Machine-learning estimates, not calculations

| crystal | space group | case | method | result |
|---|---|---|---|---|
| TiO2 | - | interstitial Te atoms carrying total charge +2, anatase | ML-estimated HSE06 | migration barrier 1.24 eV |
| ZnSe | - | interstitially diffusing W in charge state +3, zinc-blende | ML-r2SCAN | migration barrier 1.34 eV |
| Cu2O | Pn-3m | interstitial Zr in charge state +1, cuprite | surrogate HSE06 | rate-limiting migration barrier 0.67 eV |
| GaAs | - | Cl substituting As and migrating via a As vacancy in charge state -1, zinc-blende | estimated HSE06 | activation energy for migration 2.78 eV |